A fitted model's guesses for known or invented materials (not calculations).

[ML-HSE06 with spin–orbit coupling] AlAs₁₋ₓSbₓ (x = 0.6875)/InₓAl₁₋ₓAs (x = 0.0625) on a (001) InP substrate (remark: this method failed a lab check): VBM of AlAs₀.₃₁₂₅Sb₀.₆₈₇₅ relative to In₀.₀₆₂₅Al₀.₉₃₇₅As = 0.59 eV
[ML-HSE06 with spin–orbit coupling] Si0.5625Ge0.4375/AlAs0.8125P0.1875 on ZnSe0.9375Te0.0625(001) (remark: this method failed a lab check): VBM of Si₀.₅₆₂₅Ge₀.₄₃₇₅ relative to AlAs₀.₈₁₂₅P₀.₁₈₇₅ = 0.85 eV
[ML-HSE06 with spin–orbit coupling] AlₓGa₁₋ₓAs (x = 0.3125)/AlAs₁₋ₓSbₓ (x = 0.75) on a (001) GaAs substrate (remark: this method failed a lab check): VBM of Al₀.₃₁₂₅Ga₀.₆₈₇₅As relative to AlAs₀.₂₅Sb₀.₇₅ = -0.70 eV
[ML-HSE06 with spin–orbit coupling] InAs₁₋ₓPₓ (x = 0.9375)/InₓAl₁₋ₓAs (x = 0.5) on a (001) InAs substrate (remark: this method failed a lab check): VBM of InAs₀.₀₆₂₅P₀.₉₃₇₅ relative to In₀.₅Al₀.₅As = -0.11 eV
[ML-HSE06 with spin–orbit coupling] In₀.₄₃₇₅Al₀.₁₂₅Ga₀.₄₃₇₅As/In₀.₀₆₂₅Al₀.₉₃₇₅As₀.₅₆₂₅Sb₀.₄₃₇₅ on a (001) GaSb substrate (remark: this method failed a lab check): VBM of In₀.₄₃₇₅Al₀.₁₂₅Ga₀.₄₃₇₅As relative to In₀.₀₆₂₅Al₀.₉₃₇₅As₀.₅₆₂₅Sb₀.₄₃₇₅ = 0.10 eV
[ML-HSE06 with spin–orbit coupling] InₓGa₁₋ₓAs (x = 0.375)/In₀.₃₁₂₅Al₀.₃₇₅Ga₀.₃₁₂₅As on a (001) InP substrate (remark: this method failed a lab check): VBM of In₀.₃₇₅Ga₀.₆₂₅As relative to In₀.₃₁₂₅Al₀.₃₇₅Ga₀.₃₁₂₅As = 0.18 eV
[ML-HSE06 with spin–orbit coupling] AlAs₁₋ₓPₓ (x = 0.5625)/ZnₓMg₁₋ₓSe (x = 0.3125) on a (001) Hg₀.₆₈₇₅Zn₀.₃₁₂₅Se substrate (remark: this method failed a lab check): VBM of AlAs₀.₄₃₇₅P₀.₅₆₂₅ relative to Zn₀.₃₁₂₅Mg₀.₆₈₇₅Se = 1.01 eV
[ML-HSE06 with spin–orbit coupling] Al0.875Ga0.125As/GaAs0.8125P0.1875 on Ge(110) (remark: this method failed a lab check): VBM of Al₀.₈₇₅Ga₀.₁₂₅As relative to GaAs₀.₈₁₂₅P₀.₁₈₇₅ = -0.45 eV